According to ML-r2SCAN+rVV10, Cl2Rb [Pnna] (remark: without LO-TO splitting) has a top optical phonon of 305 cm⁻¹.
At the ML-r2SCAN+rVV10 level, the BaS(100)/CaTa4O11(10-12) interface (remark: this method failed a lab check) shows a work of separation of 0.99 J/m².
According to ML-DFT (r2SCAN), Au13Ca2Sc7 [R-3] has a predicted band gap of 0.00 eV.
At the ML-r2SCAN+rVV10 level, the AgScO2(01-12)/CuGaSe2(110) interface, lattice match 2 (remark: this method failed a lab check) shows a work of separation of 0.75 J/m².
According to ML-r2SCAN+rVV10, InMgNdSe4 [I-4] (at 300 K) has an isotopically pure lattice thermal conductivity of 1.13 W/(m K).
At the ML-r2SCAN+U level, RuSi3O7 [Pmmn] shows a hole mass of 7.4 m_e.
At the ML-DFT (r2SCAN) level, C13H7N3Se [P21] shows a predicted band gap of 1.81 eV.
At the ML-DFT-PBEsol level, CuPt5S8 [F-43m] shows a predicted band gap of 0.00 eV.